Surrogate-model predictions for possibly hypothetical materials

When ZrHg2Zn3 (space group P6/mmm, hexagonal) is calculated with ML-r²SCAN, the sunlight absorbed by an opaque piece is 42 %.
When Ti2Ta2AlC3 MAX phase is calculated with ML-r²SCAN, the volume is 12 Å³/atom.
When ZnAs4 (space group P2_1/c, monoclinic) is calculated with ML-r²SCAN, the width of hyperbolic range is 0.00 eV.
We ran ML-r²SCAN on Ti7V2Sn2C8 (space group P-3m1, trigonal) and found that its width of hyperbolic range is 0.00 eV.